Learned estimates of DFT results for materials that may not exist

| Formula | Space group | Method | Result |
|---|---|---|---|
| BiSc₂Zr₂BSb | I4/mmm | ML-DFT (r2SCAN) | transverse wave speed cT 2.9 km/s |
| Co₄RuNb | F4̄3m | ML-OFR2 | calculated density 10 g/cm^3 |
| Fm-3m Co2MnGe(111) on Fm-3m Rh(111) | - | ML-r2SCAN+rVV10 | ΔΦ (Co₂MnGe relative to Rh) -1.1 eV |
| Pd8AgGe2 | C2/m | ML-DFT (r2SCAN) | plasma frequency along the direction where it is lowest 4.0 eV |
| Y3Mg3Se2Ag | P-62m | ML-DFT (r2SCAN) | σ_abs/V for a small spherical nanoparticle in water at λ = 700–1350 nm 6.0 μm²/μm³ |
| In₂Pd₆K₃As | P3̄m1 | ML-r2SCAN+rVV10 | atomization energy per atom 3.5 eV per atom |
| Co₅Zn₅Ti₂ | C2/m | ML-DFT (r2SCAN) | solar absorptance at zero transmittance 41 % |
| Mg₃C₂Ga₉ | Immm | ML-DFT (r2SCAN) | interband ε2 at 5 eV 6.4 |